A fitted model's guesses (not simulated directly):

Calculations on SrAl2Zn4Ag2Ge2O13 [P1] with ML-r²SCAN+rVV10 yield a hole effective mass of 7.0 m_e.

Calculations on InS [R-3m] with ML-r²SCAN+rVV10 yield a hole effective mass of 0.40 m_e.

With ML-r²SCAN, we obtain for Ba3Ti2O7 [#139] a hole effective mass of 2.63 m_e.

With ML-r²SCAN+rVV10, we obtain for Ba2UMnCu6S9 [#2] a hole effective mass of 2.35 m_e.

With ML-r²SCAN+rVV10, we obtain for InFeS3 [#103] a hole effective mass of 1.99 m_e.

With ML-r²SCAN+rVV10, we obtain for CaBi2S4 [R-3m] a hole effective mass of 0.93 m_e.

Calculations on NaCu2GaO4 [#121] with ML-r²SCAN yield a hole effective mass of 1.96 m_e.

With ML-r²SCAN+rVV10, we obtain for RbLiHfSe3 [#63] a hole effective mass of 0.55 m_e.

With ML-r²SCAN+rVV10, we obtain for Rb12Ca9Mg2Tl2Cl36 [#139] a hole effective mass of 4.3 m_e.

With ML-r²SCAN, we obtain for LuCuSe2 [#12] a hole effective mass of 0.63 m_e.

With ML-r²SCAN+U, we obtain for Zn3V8GaO16 [#6] a hole effective mass of 7.4 m_e.

With ML-r²SCAN, we obtain for Ag2Mn4O9 [#12] a hole effective mass of 3.18 m_e.

With ML-r²SCAN+rVV10, we obtain for Sn15H9Br3P2O4S [P-1] a hole effective mass of 1.32 m_e.

With ML-r²SCAN+rVV10, we obtain for Li4ScTi2V3Co6Ge6 [P63mc] a hole effective mass of 2.20 m_e.

Calculations on BiCrGeO5 [#10] with ML-r²SCAN+U+rVV10 yield a hole effective mass of 3.5 m_e.

Calculations on CsLaMgSe3 [#2] with ML-r²SCAN+rVV10 yield a hole effective mass of 2.48 m_e.

With ML-r²SCAN+rVV10, we obtain for Rb10Al3Cu2P7 [C2] a hole effective mass of 3.4 m_e.

Calculations on LaYGa2O6 [#157] with ML-r²SCAN yield a hole effective mass of 2.49 m_e.

Calculations on S2H6O6Ra [#64] with ML-r²SCAN+rVV10 yield a hole effective mass of 4.4 m_e.

Calculations on NiAl2O3(O2) [#14] with ML-r²SCAN+U yield a hole effective mass of 4.1 m_e.

With ML-r²SCAN, we obtain for Mg16ReAs7N24 [#6] a hole effective mass of 4.6 m_e.

With ML-r²SCAN+rVV10, we obtain for MnCsTe4 [#14] a hole effective mass of 1.11 m_e.

With ML-r²SCAN+rVV10, we obtain for C12H14N2O2S [#4] a hole effective mass of 9.5 m_e.

With ML-r²SCAN+U, we obtain for AgNi2IO6 [R3] a hole effective mass of 6.9 m_e.

With ML-r²SCAN+rVV10, we obtain for Ag2ReF6 [#148] a hole effective mass of 9.3 m_e.

Calculations on C12H12CaO6 [P21/c] with ML-r²SCAN+rVV10 yield a hole effective mass of 9.5 m_e.

With ML-r²SCAN+U, we obtain for Co4InO8 [#8] a hole effective mass of 5.0 m_e.

Calculations on NaYZnCl6 [#163] with ML-r²SCAN+rVV10 yield a hole effective mass of 4.9 m_e.

With ML-r²SCAN+rVV10, we obtain for Fr4HfTi2Ag2P6 [#2] a hole effective mass of 1.09 m_e.

With ML-r²SCAN+U+rVV10, we obtain for K7RbCaMn7Sn8Cl40 [#2] a hole effective mass of 4.1 m_e.

Calculations on ZnSnSeO6 [#150] with ML-r²SCAN+U yield a hole effective mass of 6.3 m_e.

With ML-r²SCAN+rVV10, we obtain for Cs2TcBr4F2 [#12] a hole effective mass of 4.5 m_e.